{"formula": "rhombohedral IrScBiO6", "sg": "R3, no. 146", "case": "(01-12) slab", "xc": "ML-r²SCAN", "surface energy σ [J m-2]": 0.79}
{"formula": "cubic PbAgAu2", "sg": "Fm-3m, no. 225", "xc": "ML-r²SCAN", "ρ(300 K) [uOhm cm]": 17.0}
{"formula": "tetragonal Ga2ZnGeN4", "sg": "I-42m, no. 121", "case": "carbon on the nitrogen site (CN)", "xc": "ML-DD-RSH-CAM", "remark": "further charges may be stable", "(+1/0) thermodynamic transition level above the valence band edge [eV]": 0.20}
{"formula": "cubic ScHgCsF6", "sg": "P2_13, no. 198", "xc": "ML-r²SCAN", "formation energy from the elements [eV per atom]": -3.11}
{"formula": "monolayer α-In2Se3 (octahedral In down) on Ru(0001)", "xc": "ML-r²SCAN+rVV10 with HSE06 band edges", "remark": "this method failed a lab check", "Schottky barrier to the conduction band [eV]": -0.34}
{"formula": "orthorhombic W3UO11", "sg": "Pmma, no. 51", "xc": "ML-r²SCAN+U", "incompressibility [GPa]": 189}
{"formula": "YRh2(110) [Fd-3m] on a CdSiAs2(110) [I-42d] substrate", "xc": "ML-r²SCAN+rVV10 with HSE06 band edges", "remark": "this method failed a lab check", "Schottky barrier to the conduction band [eV]": 0.75}
{"formula": "amorphous lead-titanium-silicon-sulfur (16 at.% Pb, 4 at.% Ti, 18 at.% Si and 62 at.% S)", "xc": "ML-r²SCAN+rVV10", "remark": "a learned potential made the glass", "E-modulus [GPa]": 18.7}
{"formula": "rhombohedral Sr3YB3O9", "sg": "R-3, no. 148", "case": "Y_Sr + Sr_Y antisite pair, charge: 0", "xc": "ML-r²SCAN", "E_f (close antisite pair) [eV]": 0.71}
{"formula": "Hf4CoSi", "sg": "P4/mcc", "case": "(211) surface", "xc": "ML-RPBE", "adsorption energy of atomic carbon at the GGA-RPBE level [eV]": 0.68}
{"formula": "AlInN2(100) [Pmc2_1] [wurtzite (11-20)] on top of NaHoS2(10-14) [R-3m]", "xc": "ML-r²SCAN+rVV10 with HSE06 band edges", "remark": "4f levels left out", "valence band offset of AlInN2 with respect to NaHoS2 [eV]": 0.36}
{"formula": "orthorhombic AuPd2Cu6Zn18", "sg": "P222_1, no. 17", "case": "(100) slab", "xc": "ML-r²SCAN", "surface energy σ [J m-2]": 1.16}
{"formula": "PtTe(0001) [R-3m] on a K3Sb(10-11) [P6_3/mmc] substrate", "xc": "ML-r²SCAN+rVV10 with HSE06 band edges", "remark": "this method failed a lab check", "Schottky barrier to the conduction band [eV]": 0.45}
{"formula": "a-Ti28.6Mg7.1O64.3", "xc": "ML-r²SCAN+rVV10", "remark": "a learned potential made the glass", "per-atom formation energy [eV per atom]": -3.27}
{"formula": "orthorhombic Ag3Pr2CsPo5", "sg": "Cmcm, no. 63", "xc": "ML-r²SCAN+rVV10", "formation energy from the elements [eV per atom]": -0.89}
{"formula": "monoclinic AlSr2GeP", "sg": "P2_1/m, no. 11", "case": "magnesium on the aluminum site (MgAl)", "xc": "ML-HSE", "remark": "further charges may be stable", "acceptor ionization energy (0/-1) [eV]": 0.00}
{"formula": "SiO2(10-11) [P3_221] on top of Ge3N4(10-10) [P31c]", "xc": "ML-r²SCAN+rVV10 with HSE06 band edges", "valence band offset of SiO2 with respect to Ge3N4 [eV]": -2.24}
{"formula": "orthorhombic Sr2H2O", "sg": "Ibam, no. 72", "case": "(011) slab", "xc": "ML-r²SCAN", "ionization energy [eV]": 4.33}
{"formula": "a-Si24.1Al6.2Ti4.1O65.6", "xc": "an ML model of a learned potential", "volumetric mass density [g/cm3]": 2.33}
{"formula": "orthorhombic ScZnLa2S5", "sg": "Cmc2_1, no. 36", "xc": "ML-r²SCAN", "ρ(300 K) [uOhm cm]": 85}
{"formula": "amorphous germanium-silicon-antimony-tellurium (4 at.% Ge, 14 at.% Si, 6 at.% Sb and 76 at.% Te)", "xc": "ML-r²SCAN+rVV10", "remark": "a learned potential made the glass", "volumetric mass density [g/cm3]": 5.14}
{"formula": "tetragonal In9Al3U36Ca", "sg": "P4/mmm, no. 123", "xc": "ML-r²SCAN", "shear modulus μ [GPa]": 50}
{"formula": "tetragonal NaBiMoO8S", "sg": "I-4, no. 82", "xc": "ML-HSE", "estimated VBM–CBM gap [eV]": 4.40}
{"formula": "La2InSi", "sg": "Pmc21", "xc": "ML-r²SCAN", "estimated VBM–CBM gap [eV]": 0.00}